Estimated by a model fitted to DFT

ML-r2SCAN+rVV10 predicts that CdSnAs2(110) covered by Pt(111) (remark: this method failed a lab check: work of separation) has a work per unit area to separate the interface into two free surfaces of 2.64 J/m².

ML-r2SCAN+rVV10 gives Cs2TeCl6(110) covered by Os(0001) (remark: this method failed a lab check: work of separation) a work per unit area to separate the interface into two free surfaces of 0.46 J/m².

ML-r2SCAN+rVV10 predicts that P42/nmc ZrO2(001) on R-3m BaTiF6(11-20) has a work per unit area to separate the interface into two free surfaces of 0.82 J/m².

ML-r2SCAN+rVV10 predicts that I4/mcm Cr5B3(001) on P-43m Cu3VS4(100) (remark: this method failed a lab check: work of separation) has a work per unit area to separate the interface into two free surfaces of 3.11 J/m².